Estimates, from a fitted model

# ML-estimated fundamental band gap [electron volts]; ML-estimated Debye characteristic temperature [kelvin]; ML-estimated average atomic volume [Å³]; ML-estimated thermal conductivity [W/(cm K)]
EuNaP5S14 is 2.3, 220, 24.5, 0.0141
SmYbS<sub>3</sub> is 1.8, 270, 22.3, 0.0133
H<sub>3</sub>PbCCl<sub>3</sub> is 3.8, 170, 18.14, 0.0078
Tb<sub>2</sub>MgSe<sub>4</sub> is 2.4, 220, 27.6, 0.0220
Sn0.22Ge0.78Se is 1.0, 210, 24.1, 0.0083
In<sub>1.93</sub>Cu<sub>0.07</sub>Se<sub>2.9</sub> is 1.5, 180, 28.1, 0.0147
KP<sub>3</sub>S<sub>2</sub>O<sub>12</sub> is 6.2, 340, 13.94, 0.0246
Au<sub>2</sub>CsBr<sub>4</sub> is 2.1, 87, 33.2, 0.00290
Li<sub>0.93</sub>Ag<sub>0.07</sub>GaSe<sub>2</sub> is 3.0, 250, 23.0, 0.0301
Bi<sub>3</sub>AsO<sub>7</sub> is 3.0, 250, 15.21, 0.0128
Cu<sub>0.5</sub>SnPb<sub>1.75</sub>S<sub>4</sub> is 1.1, 200, 24.1, 0.0062
Ce<sub>2.88</sub>La<sub>0.12</sub>MoO<sub>7</sub> is 2.0, 380, 14.44, 0.0176
ZrNdO<sub>3</sub> is 2.3, 440, 13.54, 0.090
Sr<sub>2.4021</sub>Ba<sub>5.6049</sub>Ge<sub>2.043</sub>Bi<sub>7.949</sub>Se<sub>24</sub> is 0.79, 180, 29.7, 0.00375
Cs<sub>2</sub>Se<sub>0.6</sub>Te<sub>0.4</sub>Cl<sub>6</sub> is 2.8, 140, 30.7, 0.00470
TaLa<sub>3</sub>O<sub>7</sub> is 4.3, 400, 14.93, 0.0132
Al3BiO6 is 3.8, 480, 11.82, 0.0408
Ba0.43Sr0.57TiO3 is 3.4, 470, 12.31, 0.0429
Sm<sub>2</sub>MnNi<sub>0.97</sub>Sr<sub>0.03</sub>O<sub>6</sub> (P2<sub>1</sub>/c, monoclinic) is 1.6, 430, 11.25, 0.0264
CN0.99O0.01 is 4.8, 1500, 6.42, 3.26
CuPt<sub>6</sub>Cs<sub>6</sub>N<sub>2</sub>Br<sub>2</sub>O (P2<sub>1</sub>/c, monoclinic) is 1.0, 130, 28.1, 0.0086
Bi<sub>3</sub>Se<sub>2</sub>N<sub>0.96</sub>As<sub>0.04</sub>O<sub>11</sub> is 3.6, 230, 14.87, 0.0092
Si<sub>0.95</sub>Ge<sub>0.05</sub>O<sub>2</sub> is 8.2, 570, 12.86, 0.0472
Ca0.92Eu0.08Be2P2 is 1.2, 530, 16.37, 0.069
ZnSiSb<sub>2</sub> is 1.2, 280, 27.0, 0.128
Sr<sub>1.5</sub>Ca<sub>0.5</sub>MgMoO<sub>6</sub> (Fm-3m, cubic) is 2.7, 510, 12.20, 0.0290
Y<sub>0.59</sub>Lu<sub>0.41</sub>CuO<sub>2</sub> is 3.6, 330, 14.96, 0.0493
Lu<sub>0.82</sub>Yb<sub>0.18</sub>PO<sub>4</sub> is 6.2, 490, 11.70, 0.063
CI<sub>2</sub> is 2.5, 120, 32.4, 0.0290
Na<sub>0.12</sub>Li<sub>1.88</sub>HfTeO<sub>6</sub> is 4.1, 520, 10.76, 0.0350
Sr<sub>3</sub>CO is 1.1, 320, 22.5, 0.0157
InHg<sub>4</sub>As<sub>2.2</sub>Br<sub>3.8</sub> is 1.8, 130, 28.4, 0.00416